Learned estimates of DFT results for real and hypothetical materials:

Compound; Symmetry; Functional; Energy separation between the two lowest conduction bands [eV]
Ba2CsAsSe5; Pnma, No. 62; ML-r2SCAN+rVV10; 0.0
Hf4Tl5Sb6Se8S12; P-1, No. 2; ML-r2SCAN+rVV10; 0.2
Na2AgYBr6; C2, No. 5; ML-r2SCAN+rVV10; 0.1
F7H9Cl4Hg2NO; P-1, No. 2; ML-r2SCAN+rVV10; 1.2
RbNa2TlI4; P-42_1m, No. 113; ML-r2SCAN+rVV10; 0.4
Zn3SnS2F6; P-3m1, No. 164; ML-r²SCAN; 1.8
RuBr3; C2/m; ML-r2SCAN+rVV10; 0.5
RbAl(SeO3)2; Pna2_1, No. 33; ML-r²SCAN; 0.0
Na4CaCl6; Cmcm, No. 63; ML-r²SCAN; 0.1
NaSiB6; P2_1/c, No. 14; ML-r2SCAN+rVV10; 0.4
Pb4OBr6; C2/m; ML-r2SCAN+rVV10; 0.2
NdBiO3; R3c, No. 161; ML-r²SCAN; 0.3
KHf2(PO4)3; R-3c, No. 167; ML-r²SCAN; 0.0
GdOI; P4/nmm, No. 129; ML-r2SCAN+rVV10; 0.0
CdMgGeCl6; P4_2nm, No. 102; ML-r2SCAN+rVV10; 0.1
CaIn2S4; Fddd, No. 70; ML-r2SCAN+rVV10; 0.4